# Output of a DFT surrogate

With ML-r2SCAN+rVV10, we obtain for TaTe$_2$ (20-1) on AlN (10-10), coincidence cell 3 (remark: this method failed a lab check) an ideal work of separation (W$_{sep}$) of 0.5 J/m². With ML-r²SCAN, we obtain for Ru in Co at 600 K a ΔG$_{seg}$ (bulk → GB) of -0.2 eV. With ML-r2SCAN with HSE06 band edges, we obtain for the Mg$_2$Au/Si (100) interface (remark: this method failed a lab check) an n-type Schottky barrier height of 0.5 eV. With ML-HSE06, we obtain for orthorhombic Sr$_4$SnGe$_3$P$_6$Pd$_2$O$_{28}$ [Pna2$_1$, No. 33] a high-frequency relative permittivity of 2.9. Calculations on non-crystalline Al$_{27}$Si$_{73}$ with ML-r²SCAN (remark: a learned potential made the glass) yield a formation energy of 0.2 eV/atom. Calculations on Ca2MnVO6 [P21/c] with ML-r²SCAN yield an average linear thermal expansion coefficient at 300 K of 10 10⁻⁶/K. Calculations on rhombohedral RuNi$_3$Y$_2$P$_4$ [R-3m, No. 166] with ML-r²SCAN yield a shear elastic modulus of 80 GPa. Calculations on Se$_\text{P}$ in monoclinic Be$_2$Ge$_2$AsP$_3$ [C2, No. 5] with ML-r2SCAN with HSE06 band edges (remark: further charges may be stable) yield an E(+1/0) - E$_{VBM}$ of 1.4 eV. Calculations on In0.375Ga0.625As0.625P0.375/AlP on GaAs(001) with ML-HSE06 with spin–orbit coupling (remark: this method failed a lab check) yield a valence band offset of the first layer with respect to the second layer of 0.8 eV. With ML-r²SCAN, we obtain for V$_\text{Ru}^{0}$ in orthorhombic Rh$_2$Ru$_5$Ta$_4$Hf [Imm2, No. 44] (ruthenium-rich environment) an energy of formation of 1.9 eV. With ML-r2SCAN+rVV10, we obtain for a neutral Zn vacancy in Cu2ZnSiSe4 [I-42m] (Zn-rich) an energy of formation of 1.3 eV. Calculations on non-crystalline Si$_{0.63}$La$_{0.37}$O$_{0.526}$N$_{0.859}$ with ML-r2SCAN+rVV10 (remark: a learned potential made the glass) yield a density of 4.5 g/cc. With ML-r²SCAN, we obtain for a-Ni$_{54}$Co$_{33}$Zr$_{13}$ (remark: a learned potential made the glass) a formation energy of -0.1 eV/atom. Calculations on the Al$_{0.0625}$Ga$_{0.9375}$As$_{0.8125}$Sb$_{0.1875}$/In$_x$Al$_{1-x}$As (x = 0.375) heterojunction, strained to GaAs (110) with ML-HSE06 with spin–orbit coupling (remark: this method failed a lab check) yield a valence band offset of the first layer with respect to the second layer of 0.4 eV. Calculations on V$_\text{Ca}^{0}$ in orthorhombic CaRbF$_3$ (calcium-rich environment) with ML-r2SCAN+rVV10 yield an energy of formation of 14.8 eV. With ML-r²SCAN, we obtain for non-crystalline Si$_{0.97}$Mg$_{0.03}$O$_{1.798}$N$_{0.115}$ (remark: a learned potential made the glass) a formation energy of -2.8 eV/atom. With ML-PBEsol, we obtain for the (010) facet of CuMgV2O6 [Pca21] a surface energy γ of 0.7 J/m². With an ML model of a dielectric-dependent hybrid with spin–orbit coupling, we obtain for the La$_{0.5}$Y$_{0.5}$Al$_{0.5}$In$_{0.5}$O$_3$/AgNbO$_3$ heterojunction, strained to CaZr$_{0.5}$Ge$_{0.5}$O$_3$ (001) (remark: this method failed a lab check) a valence band offset of the first layer with respect to the second layer of -1.2 eV. With ML-r²SCAN, we obtain for the (111) surface of YClF2 [Cmcm] an E$_{vac}$ − E$_{VBM}$ of 7.7 eV. With ML-r²SCAN, we obtain for the (100) tetragonal Al$_2$Sr$_3$O$_6$ surface [I4/mmm, No. 139] (from the bulk band edges) an E$_{vac}$ − E$_{VBM}$ of 4.1 eV. Calculations on V$_\text{Co}^{0}$ in tetragonal PtCo$_2$ [I4$_1$/amd, No. 141] (cobalt-rich environment) with ML-r²SCAN yield an energy of formation of 1.4 eV. With ML-r2SCAN+rVV10 with HSE06 band edges, we obtain for the Au (111)/BaGeO$_3$ (001) interface, coincidence cell 2 (remark: this method failed a lab check) an n-type Schottky barrier height of 2.6 eV. With ML-r2SCAN+rVV10, we obtain for non-crystalline In$_{34}$Se$_{43}$S$_{23}$ (remark: a learned potential made the glass) a Young's modulus E of 32 GPa. Calculations on the Mg (0001)/Li$_2$CO$_3$ (001) interface with ML-r2SCAN+rVV10 (remark: this method failed a lab check) yield a separation work of 0.2 J/m². With ML-r2SCAN+rVV10, we obtain for amorphous Ti35Ga27Zn21Sb17 oxide (remark: a learned potential made the glass) a density of 5.0 g/cc. With ML-r2SCAN+rVV10, we obtain for monoclinic Li$_6$PoBiH$_2$O$_8$ [P2$_1$/c, No. 14] an effective mass of holes of 4 mₑ. With ML-r2SCAN+rVV10 with HSE06 band edges, we obtain for InGaAs$_2$ (001) [zincblende (100)] on top of CaSe (100) a valence band offset of the film with respect to the substrate of 1.4 eV. With ML-r2SCAN+rVV10, we obtain for a Zn (0001) contact to 1L TiS$_3$ an unrelaxed work of separation W$_{sep}$ of 0.5 J/m². Calculations on Sc5GeBi2O5 [P4/nmm] with ML-r²SCAN yield a bulk modulus B$_0$ of 83 GPa. Calculations on the (11-22) surface of LiVS2 [P31m] (from the bulk band edges) with ML-HSE06 yield an E$_{vac}$ − E$_{VBM}$ of 5.5 eV. Calculations on non-crystalline Sb$_{22}$P$_9$Te$_9$Se$_{60}$ with ML-r2SCAN+rVV10 (remark: a learned potential made the glass) yield a formation energy of -0.1 eV/atom. Calculations on trigonal Be$_2$LaLiH$_8$ [P-3, No. 147] with ML-r²SCAN yield an effective mass of electrons of 2.4 mₑ.